Estimates for ideal, clean interfaces

Compound; Method; Remark; Work per unit area to separate the interface into two free surfaces [J/m²]
cubic V3Sb(100)/tetragonal Ca4Bi2O(001) interface; estimated r2SCAN+rVV10; this method failed a lab check: work of separation; 1.6